Estimated by a model fitted to DFT

We ran surrogate HSE06 hybrid DFT on S hopping between interstitial positions in GaP (F-43m, cubic) (zinc-blende, q = 0) and found that its migration barrier is 1.08 eV.